Surrogate-model predictions

crystal & theory & remark & work of separation [J/m²] \\
\hline
fcc Cu(111)/rock-salt PaAs(100) interface & surrogate r2SCAN+rVV10 & - & 2.25 \\
Pm-3m HoHg(100) on P4/mbm RbAlF4(100) & surrogate r2SCAN+rVV10 & this method failed a lab check: work of separation & 0.99 \\
hexagonal Mg(0001)/orthorhombic Pd3Te2(010) interface & surrogate r2SCAN+rVV10 & - & 1.89 \\
Cu2O(111) with a Sr(001) overlayer & surrogate r2SCAN+rVV10 & this method failed a lab check: a work of adhesion's change between two substrates & 2.21 \\